Properties predicted by machine learning (not first-principles results):

Within ML-r2SCAN with HSE06 band edges, a native Mg interstitial (Mg$_\text{i}$) in Na$_{2}$MgSi [#215] (in the growth that favours it most) (remark: further charges may be stable) is found to have a defect formation energy at mid-gap of 2.04 eV.
A substitutional Se impurity at the S site (SeS) in BiRhS [#198] (in the growth that favours it most) was studied in ML-r2SCAN with HSE06 band edges (remark: further charges may be stable), where its defect formation energy at mid-gap equals 0.08 eV.
A substitutional vanadium impurity at the Bi site in rooseveltite (BiAsO$_{4}$) (in the growth that favours it most) was studied in ML-r2SCAN with HSE06 band edges (remark: further charges may be stable), where its defect formation energy at mid-gap equals 2.12 eV.
Interstitial Ga in Ba6Te2Se3S [P-1] was studied in an ML model of the study of a defect (r2SCAN, against HSE06's band edges) (remark: further charges may be stable), where its E$_{form}$ (mid-gap Fermi level, growth conditions favoring the defect) equals 1.54 eV.
Within ML-r2SCAN+rVV10 with HSE06 band edges, Al on Mg's site in Mg2HgCdSe4 [I-42m] (in the growth that favours it most) (remark: further charges may be stable) is found to have a defect formation energy at mid-gap of -0.26 eV.
A substitutional Mn impurity at the In site (MnIn) in ZnIn$_{2}$TeSe$_{3}$ [#1] (in the growth that favours it most) was studied in ML-r2SCAN+rVV10 with HSE06 band edges (remark: further charges may be stable), where its defect formation energy at mid-gap equals 0.58 eV.
Within ML-r2SCAN with HSE06 band edges, Sn on Be's site in BeSnAs2 [I-42d] (in the growth that favours it most) (remark: further charges may be stable) is found to have a defect formation energy at mid-gap of 1.25 eV.
A substitutional Gd impurity at the Sn site (GdSn) in BaAu$_{2}$SnS$_{4}$ [#20] (in the growth that favours it most) was studied in ML-r2SCAN+rVV10 with HSE06 band edges (remark: further charges may be stable), where its defect formation energy at mid-gap equals 1.16 eV.
Within an ML model of the study of a defect (r2SCAN, against HSE06's band edges), a substitutional In impurity at the Si site (InSi) in NiSi$_{64}$ [#166] (remark: further charges may be stable) is found to have an E$_{form}$ (mid-gap Fermi level, growth conditions favoring the defect) of 1.15 eV.
A substitutional Cl impurity at the S site (ClS) in Ag$_{3}$PS$_{4}$ [#31] (in the growth that favours it most) was studied in ML-r2SCAN with HSE06 band edges (remark: further charges may be stable), where its defect formation energy at mid-gap equals 1.13 eV.
A Sc-on-Y antisite defect (ScY) in YScO$_{3}$ [#73] (in the growth that favours it most) was studied in ML-r2SCAN with HSE06 band edges (remark: further charges may be stable), where its defect formation energy at mid-gap equals -0.03 eV.
N on O's site in Ca5Ga6O14 [Cmc21] (in the growth that favours it most) was studied in ML-r2SCAN with HSE06 band edges (remark: further charges may be stable), where its defect formation energy at mid-gap equals 2.23 eV.